1. crystalline Tl on amorphous HfSiO4: ML-r²SCAN (remark: a learned potential made the glass; this method failed a lab check) metal gate effective work function 4.05 eV